These calculated values have been blurred a little, so none is exact

Task: estimate the approximate HSE06 result for the 0 state of Pd atom at an interstitial site in germanium.
Answer: migration energy (in all three dimensions) 0.32 eV

Task: estimate the approximate r2SCAN result for Ge migration by the interstitial mechanism in InP (F-43m) (zinc-blende, charge +2).
Answer: migration energy (in all three dimensions) 1.07 eV

Q: What does approximate r2SCAN give for the -3 state of vacancy-mediated Cu_Zn (V_Zn partner) in ZnS (F-43m) (zinc-blende) (remark: The guest and the vacancy have formal charges of one sign, so they may repel, and be kept together only by the definition)?
A: The migration enthalpy (in all three dimensions) is 1.49 eV.

Q: What does approximate r2SCAN give for B in interstitial configuration carrying total charge +3 in YF3 (orthorhombic)?
A: The migration barrier (along [0 1 0]) is 1.17 eV.

Task: estimate the approximate HSE06 result for F atom at an interstitial site in the -1 charge state in SiGe (ordered zinc-blende).
Answer: migration barrier (in all three dimensions) 1.13 eV

Q: What does approximate r2SCAN give for the interstitial Si atom in the +2 charge state in zinc-blende GaP?
A: The rate-limiting migration barrier (in all three dimensions) is 1.28 eV.

Q: What does approximate HSE06 give for In_int with charge +1 in MoS2 (bulk 2H) (remark: r2SCAN's barrier changed by -0.25 eV from the smaller supercell to the larger, so it may not be converged in the cell's size)?
A: The long-range migration barrier (within the (0 0 1) plane) is 1.25 eV.

Task: estimate the approximate r2SCAN result for the interstitial Cr atom carrying total charge +1 in SiC (F-43m) (3C, unpaired electrons: 5).
Answer: rate-limiting migration barrier (in all three dimensions) 3.01 eV

Q: What does approximate HSE06 give for gallium migration by the interstitial mechanism in GeO2 (P3121) (α-quartz, charge +1) (remark: The lowest form's or the saddle's largest moves, in the smaller cell and then in HSE06, add up to over 0.8 Å, so HSE06's value is less sure)?
A: The hopping barrier for long-range diffusion (along [0 0 1]) is 0.93 eV.

Task: estimate the approximate HSE06 result for the -6 state of Sr(Sn) diffusing via V(Sn) in SnO2 (P42/mnm) (rutile) (remark: The guest and the vacancy have formal charges of one sign, so they may repel, and be kept together only by the definition).
Answer: migration barrier (in all three dimensions) 2.49 eV

Q: What does approximate r2SCAN give for Sn on interstitial sites [0] in polar orthorhombic HfO2?
A: The long-range migration barrier (along [1 0 0]) is 1.32 eV.

Q: What does approximate HSE06 give for interstitial Pd diffusion in HfZrO4 (Pc) (ordered ferroelectric, charge +2)?
A: The migration energy (along [1 0 0]) is 2.24 eV.

Q: What does approximate HSE06 give for interstitial Sb diffusion in Cu2O (Pn-3m) (cuprite, charge +1) (remark: The lowest form's or the saddle's largest moves, in the smaller cell and then in HSE06, add up to over 0.8 Å, so HSE06's value is less sure; In HSE06, in the smaller cell, the end of a hop relaxed to below the form that HSE06's barrier counts from, so that barrier may be too low by about 0.2 eV)?
A: The diffusion barrier (in all three dimensions) is 0.57 eV.

Q: What does approximate r2SCAN give for Mn migration by the interstitial mechanism in GaSb (F-43m) (zinc-blende, charge +1, unpaired electrons: 4)?
A: The activation energy for migration (in all three dimensions) is 0.03 eV.

Q: What does approximate HSE06 give for the +2 state of Mo atom at an interstitial site in monoclinic ZrO2 (unpaired electrons: 2) (remark: In HSE06 the form with 0 unpaired electrons is 0.13 eV lower, and its own barrier is 3.35 eV)?
A: The migration barrier (along [1 0 1]) is 2.04 eV.

Task: estimate the approximate HSE06 result for diffusing Cl interstitials in charge state -1 in InGaAs2 (P-4m2) (ordered zinc-blende) (remark: The lowest form's or the saddle's largest moves, in the smaller cell and then in HSE06, add up to over 0.8 Å, so HSE06's value is less sure).
Answer: kinetic barrier to long-range diffusion (within the (0 0 1) plane) 0.38 eV

Task: estimate the approximate HSE06 result for mobile interstitial Pt carrying total charge 0 in ZrSiO4 (zircon-type).
Answer: long-range migration barrier (along [0 0 1]) 0.73 eV

Q: What does approximate r2SCAN give for the interstitial Au atom with charge +3 in TiO2 (rutile) (remark: The test that the top is a first-order saddle didn't settle)?
A: The migration energy (along [0 0 1]) is 1.12 eV.

Task: estimate the approximate r2SCAN result for Ga-site Zr with an adjacent Ga vacancy carrying total charge -2 in wurtzite GaN.
Answer: hopping barrier for long-range diffusion (in all three dimensions) 2.76 eV

Task: estimate the approximate r2SCAN meta-GGA result for vanadium diffusing interstitially in Mg1 O1 (charge state +2, unpaired electrons: 3) (remark: In r2SCAN a form with the displaced host atom further from the guest, or the host further rearranged, lies up to 0.2 eV below the lowest compact form).
Answer: migration barrier (in all three dimensions) 1.62 eV

Q: What does approximate r2SCAN give for Si migration by the interstitial mechanism in WS2 (P63/mmc) (bulk 2H, charge 0)?
A: The migration barrier (within the (0 0 1) plane) is 1.08 eV.

Q: What does approximate HSE06 give for S migration by the vacancy mechanism in Ga2O3 (C2/m) (β-phase, on O's site, paired with a vacancy of O, charge +2)?
A: The migration barrier (along [0 1 0]) is 2.34 eV.

Q: What does approximate r2SCAN give for Be hopping via vacancies in CaF2 (Fm-3m) (fluorite-type, on Ca's site, paired with a vacancy of Ca, charge -2)?
A: The migration energy (in all three dimensions) is 2.19 eV.

Task: estimate the approximate r2SCAN result for Be migration by the vacancy mechanism in BAs (F-43m) (zinc-blende, on B's site, paired with a vacancy of B, charge -4) (remark: The guest and the vacancy have formal charges of one sign, so they may repel, and be kept together only by the definition; In r2SCAN a form with the empty site further from the guest, or the host further rearranged, lies up to 0.3 eV below the lowest compact form; The r2SCAN search in 216 sites also met a path whose top is at only about 3.1 eV).
Answer: activation energy for migration (in all three dimensions) 3.39 eV